1. Sr8AgAs5 (strontium silver arsenide) [#82]: ML-r2SCAN+rVV10 bulk-to-shear modulus ratio 1.6
2. intermetallic Pd2AuSn [#123]: ML-r2SCAN bulk-to-shear modulus ratio 5.5
3. ZnAuBi2 [P-3m1]: ML-r2SCAN bulk-to-shear modulus ratio 4.2
4. FrK3Se2 (francium potassium selenide) [#26]: ML-r2SCAN+rVV10 bulk-to-shear modulus ratio 2.2
5. TbCu4Ni3Rh [Cmmm]: ML-r2SCAN bulk-to-shear modulus ratio 2.4
6. Ba3ScRhO6 (barium scandium rhodium oxide) [#167]: ML-r2SCAN bulk-to-shear modulus ratio 2.0
7. SbInO3 [Pnma]: ML-r2SCAN bulk-to-shear modulus ratio 2.1
8. MgNb2O4 [Pbcm]: ML-r2SCAN bulk-to-shear modulus ratio 1.8
9. CaSbAlTe4 [#97]: ML-r2SCAN+rVV10 bulk-to-shear modulus ratio 2.1
10. Pt20LuB14 (platinum lutetium boride) [#225]: ML-r2SCAN bulk-to-shear modulus ratio 4.8
11. Ti3NiAu2Er2Ga [#38]: ML-r2SCAN bulk-to-shear modulus ratio 2.6
12. intermetallic Ta2Ti2CrCo [#216]: ML-r2SCAN bulk-to-shear modulus ratio 2.4
13. Zn7V6O19 (zinc vanadium oxide) [#2]: ML-r2SCAN+U bulk-to-shear modulus ratio 2.3
14. intermetallic WCu4Al3 [#139]: ML-r2SCAN bulk-to-shear modulus ratio 2.4
15. Tl2Ca2S5 (thallium calcium sulfide) [#15]: ML-r2SCAN+rVV10 bulk-to-shear modulus ratio 2.3
16. CaGaFe6Si2Pd [#216]: ML-r2SCAN bulk-to-shear modulus ratio 2.3